compound  symmetry  system  functional  remark  formation energy with the Fermi level at midgap [eV]
SnCdAg2SeS3  Cm, #8  fluorine atom occupying a selenium lattice site, growth conditions giving the lowest defect formation energy  ML-r²SCAN+rVV10 with HSE06 band edges  further charges may be stable  1.06